Learned estimates of DFT results.

Formula  Space group  Functional  Remark  Result
Cu (001)/Zr-terminated CaZrO3 (010) interface  -  ML-r2SCAN+rVV10 with HSE06 band edges  -  electron barrier 2.17 eV
monoclinic MoNb12O33  C2, No. 5  ML-hybrid DFT (HSE06)  -  electronic permittivity 4.72
melt-quenched amorphous As0.39Se0.61  -  ML-DFT (r2SCAN)  a learned potential made the glass  static dielectric constant 11.1
tetragonal Ca3F10K4  I4/mmm, No. 139  ML-hybrid DFT (HSE06)  -  predicted band gap 8.36 eV
Si39P2Se40S39  P1  ML-hybrid DFT (HSE06)  -  predicted band gap 1.76 eV
melt-quenched amorphous Ga0.39Bi0.33Te0.28O1.64  -  ML-r2SCAN+rVV10  a learned potential made the glass  density 6.44 g/cm³
monoclinic As4K4SnSr2  Cc, No. 9  ML-r2SCAN+rVV10  -  predicted band gap 0.83 eV
ScAs/F-terminated diamond (001) Schottky contact  -  ML-DFT (r2SCAN)  -  interface energy -2.83 J/m²
In(101) on Cu2O(111) (cuprite structure)  -  ML-r2SCAN+rVV10 with HSE06 band edges  -  electron barrier 0.85 eV
cubic InP (110) contacted by L12 NbRh3 (100)  -  ML-r2SCAN+rVV10 with HSE06 band edges  this method failed a lab check  electron barrier 0.39 eV
orthorhombic PtS2Sr  Cmcm, No. 63  ML-r2SCANh  -  static dielectric constant 14.1
tetragonal SnTi  I41/amd, No. 141  ML-DFT (r2SCAN)  -  predicted band gap 0.00 eV